Estimated by a model fitted to DFT

We ran estimated HSE06 on Li at an interstitial site adjacent to the Li interstitial in monoclinic HfO2 and found that its energy released by the reaction Li_i(+1) + Li_i(+1) → Li_i–Li_i(+2) is -0.1 eV. When Si on C's site next to interstitial Cl in 4H-SiC is calculated with ML-predicted HSE06, the binding energy (positive if they attract) (Si_C(0) + Cl_i(-1) → Si_C–Cl_i(-1)) is 0.22 eV. When the nearest-neighbour pair of an empty Al lattice site and a single Al vacancy in α-Al2O3 (R-3c) is calculated with surrogate HSE06, the binding energy (positive if they attract) (Fermi level at the valence band's top) is -0.37 eV.